{"formula": "La₅Nb₂O₁₂", "sg": "C2/m, monoclinic", "xc": "ML-HSE06, on the structure from r²SCAN", "ε∞ (HSE06)": 4.42}
{"formula": "Pm-3m AuZn(110) on Fd-3m Si(110)", "xc": "ML-r²SCAN+rVV10", "remark": "this method failed a lab check", "ideal work of separation (W_sep) [J m⁻²]": 2.35}
{"formula": "ZnB₄As₄S", "sg": "R3m, rhombohedral", "case": "As_S center", "xc": "ML-r²SCAN with HSE06 band edges", "remark": "further charges may be stable", "E(0/1−) - E_VBM [eV]": 0.15}
{"formula": "Li2SiF6", "sg": "P42/mnm", "case": "(110) surface, from the bulk band edges", "xc": "ML-HSE06 hybrid DFT", "E_vac − E_VBM [eV]": 11.15}
{"formula": "CuMnTaF₆", "sg": "P321, trigonal", "xc": "ML-r²SCAN+U, with HSE06's ε∞", "static k value": 7.4}
{"formula": "β-AlIn0.5Ga0.5O3/β-In0.25Ga1.75O3 on β-Ga2O3(−201)", "xc": "an ML model of a dielectric-dependent hybrid + SOC", "remark": "this method failed a lab check", "ΔEv (first layer relative to the second layer) [eV]": 0.08}
{"formula": "FeZr₂TaO₈", "sg": "R32, rhombohedral", "xc": "ML-PBEsol+U, on the structure from r²SCAN+U", "high-frequency dielectric constant": 6.55}
{"formula": "(HfO₂)₀.₅₀₇(Al₂O₃)₀.₁₉₉(La₂O₃)₀.₁₇₁(ZrO₂)₀.₁₂₃ glass", "xc": "ML-r²SCAN+rVV10", "remark": "a learned potential made the glass", "Young's modulus [GPa]": 120}
{"formula": "ScZn₂C₂", "sg": "P3̄m1, trigonal", "xc": "ML-r²SCAN+D4", "bulk modulus [GPa]": 135}
{"formula": "YIr contact to In₂AsP (001)", "xc": "ML-r²SCAN with HSE06 band edges", "remark": "this method failed a lab check", "n-type barrier height [eV]": -0.31}
{"formula": "ZrSSe bilayer", "xc": "ML-r²SCAN+rVV10", "remark": "this method failed a lab check", "work of adhesion (Wad) [J m⁻²]": 0.279}
{"formula": "interface of Cd₀.₅Mg₀.₅S₀.₆₂₅Te₀.₃₇₅ with Al₀.₇₅Ga₀.₂₅As₀.₂₅Sb₀.₇₅ on a (001) InP substrate", "xc": "ML-HSE06 + SOC", "remark": "this method failed a lab check", "ΔEc (second layer relative to the first layer) [eV]": 0.55}
{"formula": "CuFeMo2O8", "sg": "C2/c", "xc": "ML-r²SCAN+U", "CBM effective mass [m_0]": 3.7}
{"formula": "YSiO3", "sg": "P21/c", "xc": "ML-HSE06 hybrid DFT", "predicted band-gap energy [eV]": 5.37}
{"formula": "Rb₂TiSe₃", "sg": "Cmcm, orthorhombic", "xc": "ML-HSE06+D3", "E_form [eV atom⁻¹]": -1.42}
{"formula": "SrNbWO₆", "sg": "Pmn2₁, orthorhombic", "xc": "ML-r2SCAN meta-GGA", "E_form [eV atom⁻¹]": -2.82}